| Formula | Symmetry | System | Theory | Remark | Result |
|---|---|---|---|---|---|
| AlGaN<sub>2</sub> (0001)/AuPb<sub>3</sub> interface | - | - | ML-r2SCAN | - | interfacial energy 1.38 J/m2 |
| AgCr<sub>2</sub>O<sub>4</sub> | C2/m | - | ML-r2SCAN | - | estimated bandgap energy 0.00 eV |
| Cu8Cr4Si3O16 | P2/m | - | ML-r2SCAN+U | - | estimated bandgap energy 1.74 eV |
| single-layer h-BN/Td-WTe<sub>2</sub> interface | - | - | ML-r2SCAN+rVV10 | - | work per unit area to rigidly separate the interface 0.25 J/m2 |
| MgMoO<sub>17</sub>S<sub>2</sub>Y<sub>6</sub> | P2 | - | ML-r2SCAN | - | conduction-band effective mass 10.5 m0 |
| AlAs/In0.375Ga0.625P on GaSb(001) | - | - | ML-HSE06 + spin-orbit coupling | this method failed a lab check | valence band offset ΔE<sub>v</sub> (positive if lower in In<sub>0.375</sub>Ga<sub>0.625</sub>P) -0.19 eV |
| Cu2HgSiTe3Se | Cm | Mg on Hg's site | ML-DD-RSH-CAM | further charges may be stable | donor level (1+/0) above E<sub>v</sub> 0.01 eV |
| AlAsMg<sub>2</sub>N<sub>4</sub> | I-4 | - | ML-r2SCAN and r2SCAN+rVV10 | - | low-frequency dielectric constant 8.3 |